Output of a DFT surrogate for possibly hypothetical materials (not simulated directly).

ML-r²SCAN+rVV10 run on Bi3GeSe6 (Cmc21) finished: estimated band-gap energy = 0.00 eV
ML-DFT-r2SCAN run on SrMg6Si2 (P4/mmm) finished: estimated band-gap energy = 0.00 eV